Nb4CoGa [Cmmm] was studied in ML-r²SCAN, where its estimated band gap equals 0.00 eV.
Fe42Co30Y28 metallic glass was studied in ML-r²SCAN (remark: a learned potential made the glass), where its density (d) equals 6.46 g/cc.
Within ML-r2SCAN+rVV10, amorphous Cu83Mo17 oxynitride with 62% N (remark: a learned potential made the glass) is found to have a formation energy E_f of -0.28 eV per atom.
a-Si6As65Se29 was studied in ML-r2SCAN+D3 (remark: a learned potential made the glass), where its energy of formation equals 0.01 eV per atom.